Machine-learning estimates, not calculations

## low quartz (SiO2), vacancy on the Si sublattice next to a Cu interstitial defect
ML-predicted HSE results
E_bind for (V_Si-Cu_i)^0 formed from V_Si^- + Cu_i^+ (energy released on pairing): 4.48 eV

## 3C-SiC, Be atom occupying a Si lattice site next to a S atom occupying a Si lattice site
ML-HSE results
E_bind for neutral defects (energy released on pairing): 4.23 eV

## monoclinic HfO2, Cr interstitial defect next to a H interstitial defect
estimated HSE results
E_bind for (Cr_i-H_i)^2+ formed from Cr_i^+ + H_i^+ (energy released on pairing): -0.1 eV

## alpha-Al2O3, Al antisite on the O site next to a Zn atom occupying an Al lattice site
surrogate HSE results
remark: shallow levels aren't counted
(0/-) acceptor level above the valence band: 5.07 eV

## GaAs, P atom occupying a Ga lattice site next to a vacancy on the As sublattice
ML-HSE results
E_bind for neutral defects (energy released on pairing): 1.64 eV

## monoclinic ZrO2, B atom occupying a Zr lattice site next to a Ge atom occupying a Zr lattice site
surrogate HSE results
E_bind for EF at midgap (energy released on pairing): 0.53 eV